Machine-learning estimates for possibly hypothetical materials.

The V_Ca (q = 0) defect in orthorhombic Ca-Pt-Hg compound CaPtHg (#62) (Ca-rich conditions) was studied in ML-r2SCAN, where its defect formation energy equals 3.16 eV.
Within ML-HSE06, the B_Si defect in monoclinic silica (#15) (remark: further charges may be stable) is found to have a (0/−1) level relative to the valence band maximum of 1.79 eV.
a film of Cu(001) on C-terminated MoC(0001) (tungsten carbide type) was studied in ML-r2SCAN+rVV10 (remark: this method failed a lab check), where its W_sep equals 4.79 J/m2.
1L GaS contacted by MoSi2(110) was studied in ML-r2SCAN+rVV10, where its rigid work of separation equals 0.58 J/m2.
Within ML-r2SCAN, a-Ga–Sb–Se (17 at.% Ga, 31 at.% Sb and 52 at.% Se) (remark: a learned potential made the glass) is found to have a low-frequency dielectric constant of 24.3.
Within ML-r2SCAN, tetragonal La-Pd-Zn compound LaPd2Zn2 (#129) is found to have an estimated bandgap of 0.00 eV.
a film of TiAl(101) on BaO-terminated BaTiO3(001) (cubic perovskite type) was studied in ML-r2SCAN+rVV10 with HSE06 band edges, where its n-SBH equals 0.05 eV.
Within ML-r2SCAN+rVV10, orthorhombic Ba-Sn-Mg compound Ba3Sn4Mg4 (#71) is found to have a Drude plasma frequency of 1.26 eV.
Within ML-r2SCAN, a-Si-Ti-La-O-N (cation ratio Si:Ti:La = 72:21:7, N/(N+O) = 0.4) (remark: a learned potential made the glass) is found to have an estimated E_g including tail states of 1.99 eV.
Within ML-HSE06 + spin-orbit coupling, Al0.125In0.875Sb/CdTe (substrate: CdTe(001)) (remark: this method failed a lab check) is found to have a valence band step from CdTe to In0.875Al0.125Sb of 0.64 eV.
hexagonal AuCr2HS4 (#187) was studied in ML-r2SCAN+rVV10, where its formation energy from the elements equals -0.69 eV atom⁻¹.
an a-Zr0.9P0.1O2.05/GaN gate stack was studied in ML-r2SCAN with hybrid band edges (remark: a learned potential made the glass; this method failed a lab check), where its electron injection barrier equals 1.60 eV.
Within ML-r2SCAN, amorphous Zr44Hf37Ni19 oxide (remark: a learned potential made the glass) is found to have a low-frequency dielectric constant of 20.9.
Within ML-r2SCAN, Sc2Pd3In5 (Cmc21) is found to have a Drude plasma frequency of 3.25 eV.
Ga0.6875In0.3125Sb/CdTe (substrate: In0.0625Al0.9375Sb(001)) was studied in ML-HSE06 + spin-orbit coupling (remark: this method failed a lab check), where its conduction band step from In0.3125Ga0.6875Sb to CdTe equals 0.30 eV.
The (010) surface of monoclinic gadolinium copper oxide GdCu3O3 (#13) was studied in ML-r2SCAN+rVV10, where its surface energy γ equals 0.99 J/m2.
Within ML-r2SCAN with HSE06 band edges, an ErAs/Si(111) stack, with As segregated at the interface (remark: this method failed a lab check; 4f levels left out) is found to have an n-SBH of 0.30 eV.
Pt6GaAl (P4/mmm) was studied in ML-r2SCAN, where its formation energy from the elements equals -0.60 eV atom⁻¹.
amorphous Si70La30 oxynitride with 22% N was studied in ML-r2SCAN (remark: a learned potential made the glass), where its estimated E_g including tail states equals 3.50 eV.
Within ML-HSE06, interstitial H in Cu10Te4S13 (Cm) (remark: further charges may be stable) is found to have a (0/−1) level relative to the valence band maximum of 0.98 eV.
Within ML-r2SCAN+rVV10, monoclinic C8H18O4S4 (#15) is found to have a B_0 of 12.4 GPa.
Within ML-HSE06, the V_Bi defect in monoclinic barium bismuth oxide Ba2Bi2O5 (#14) (remark: further charges may be stable) is found to have a (+1/0) level relative to the valence band maximum of 0.76 eV.
The (112) surface of tetragonal Mn-Pt-Al compound Mn3Pt4Al (#123) was studied in ML-r2SCAN, where its surface energy γ equals 1.75 J/m2.
trigonal La2O2Se(0001) with a cubic Mg2GeO4(111) overlayer was studied in ML-r2SCAN+rVV10 (remark: this method failed a lab check), where its W_sep equals 1.99 J/m2.
monoclinic hafnium magnesium carbide HfMg4C3 (#8) was studied in ML-r2SCAN, where its formation energy from the elements equals -0.12 eV atom⁻¹.
Within ML-r2SCAN, the V_Mo (q = 0) defect in cubic tantalum indium molybdenum nitride Ta8InMoN9 (#225) (Mo-rich conditions) is found to have a defect formation energy of -0.47 eV.
Within ML-r2SCAN+rVV10 with HSE06 band edges, 1L WSSe (Se side down) contacted by Tl(10-10) (remark: this method failed a lab check) is found to have an n-SBH of 0.59 eV.
orthorhombic BiCZr3 (#65) was studied in ML-r2SCAN+rVV10, where its B_0 equals 123 GPa.
Within ML-r2SCAN, rhombohedral Th-Zr-Co compound ThZr2Co9 (#166) is found to have an estimated bandgap of 0.00 eV.
Within ML-r2SCAN, monoclinic B2Ba2MgO6 (#12) is found to have a conduction-band effective mass of 1.02 m_0.
SrBPO5 (P3121) was studied in ML-r2SCAN, where its directionally averaged lattice thermal conductivity κ_l at room temperature for a monoisotopic composition (Peierls–Boltzmann equation, r2SCAN) equals 2.41 W/(m·K).
Within an ML model of an optimally tuned hybrid with spin-orbit coupling, orthorhombic BGaS2 (#19) is found to have an estimated bandgap of 2.83 eV.